Predictions of a model fitted to DFT for possibly hypothetical materials (not simulated directly).

Calculations on a β-Al0.75Ga1.25O3/β-Y2O3 heterostructure on a (001) β-Ga2O3 substrate with an ML model of a dielectric-dependent hybrid with spin–orbit coupling (remark: this method failed a lab check) yield a valence band lineup (first layer measured from the second layer) of 0.0 eV. Calculations on a Ba0.5Pb0.5Zr0.5Hf0.5O3/KTaO3 heterostructure on a (001) KNbO3 substrate with an ML model of a dielectric-dependent hybrid with spin–orbit coupling (remark: this method failed a lab check) yield a valence band lineup (first layer measured from the second layer) of 0.8 eV. With an ML model of a dielectric-dependent hybrid with spin–orbit coupling, we obtain for BaHf0.75Ge0.25O3/PbHf0.5Ge0.5O3 on LaInO3(001) (remark: this method failed a lab check) a valence band lineup (first layer measured from the second layer) of -1.0 eV. Calculations on a LaGaO3/AgSbO3 heterostructure on a (001) La0.5Bi0.5AlO3 substrate with an ML model of a dielectric-dependent hybrid with spin–orbit coupling (remark: this method failed a lab check) yield a valence band lineup (first layer measured from the second layer) of -0.8 eV. With an ML model of a dielectric-dependent hybrid with spin–orbit coupling, we obtain for a β-Al1.5In0.5O3/β-Al1.25Ga0.75O3 heterostructure on a (−201) β-Ga2O3 substrate (remark: this method failed a lab check) a valence band lineup (first layer measured from the second layer) of 0.2 eV. Calculations on a β-Al0.75In0.25GaO3/β-Al1.25In0.5Ga0.25O3 heterostructure on a (001) β-Ga2O3 substrate with an ML model of a dielectric-dependent hybrid with spin–orbit coupling (remark: this method failed a lab check) yield a valence band lineup (first layer measured from the second layer) of 0.1 eV. With an ML model of a dielectric-dependent hybrid with spin–orbit coupling, we obtain for a β-In0.25Ga1.75O3/β-Al0.25In0.25Ga1.5O3 heterostructure on a (−201) β-Al0.25Ga1.75O3 substrate (remark: this method failed a lab check) a valence band lineup (first layer measured from the second layer) of 0.0 eV. Calculations on a β-Ga2O3/β-Al1.25In0.5Ga0.25O3 heterostructure on a (010) β-Al0.75Ga1.25O3 substrate with an ML model of a dielectric-dependent hybrid with spin–orbit coupling (remark: this method failed a lab check) yield a valence band lineup (first layer measured from the second layer) of 0.1 eV.